Machine-learning estimates, not calculations

## tetragonal Hf3Si2 (111)/trigonal SrMg2As2 (0001)
surrogate r²SCAN+rVV10 results
remark: this method failed a lab check: work of separation
work of separation: 1.5 J/m2

## P6/mmm HfB2(10-11) on Fm-3m Rb2O(111)
surrogate r²SCAN+rVV10 results
remark: this method failed a lab check: work of separation
work of separation: 0.5 J/m2

## rhombohedral RbDyO2 (10-14)/trigonal Nd2O3 (0001)
surrogate r²SCAN+rVV10 results
work of separation: 1.1 J/m2

## trigonal SrMg2As2 (0001)/trigonal HfS2 (0001)
surrogate r²SCAN+rVV10 results
work of separation: 0.6 J/m2